Machine-learned estimates follow: all values approximate what the named method would give, and none is a calculation or measurement. Some random noise has been added.

In the surrogate HSE06 description of one C atom in place of a host Ca atom and B at a site normally held by Ca side by side in fluorite CaF2 (remark: all defects neutral), the binding energy is 2.2 eV.
For the binding energy (neutral pair relative to its separate neutral parts, positive if bound) of the Cd_Te substitutional defect directly beside an adsorbed vanadium atom in monolayer MoTe2, surrogate HSE06 yields 0.5 eV.
This section concerns one Ti atom in an interstitial position in the interfacial region of Ta5Sb4/Ge(111) (remark: an idealized interface), whose dopant segregation energy in surrogate r2SCAN is -2.96 eV.
Here the binding energy for Co at a site normally held by Si paired with S on the Si sublattice at nearest-neighbour distance in silicon (remark: all defects neutral) is given by surrogate HSE06 as about 2.3 eV.
[surrogate r2SCAN] The bulk-to-interface transfer energy (dopant energy at the best interface site minus that in the semiconductor) for the Ge_Si substitutional defect at the interface between amorphous Zr0.9Al0.1O1.95 and Si(001) (remark: an idealized interface; a learned potential made the glass) is 0.1 eV.
With the surrogate r2SCAN functional, the relaxed work of separation for LaGaO3(100) (orthorhombic perovskite structure) covered first with 6.2 atoms/nm² of F and then with Cu(111) (remark: not checked against measurements) works out to about 1.46 J/m².
